1. Sc on an AlN(000-1) substrate: ML-r2SCAN with HSE06 band edges (remark: this method failed a lab check) electron barrier height 0.83 eV
2. YRh5 on a Si(111) substrate, with Au segregated at the interface: ML-r2SCAN with HSE06 band edges (remark: this method failed a lab check) electron barrier height 0.55 eV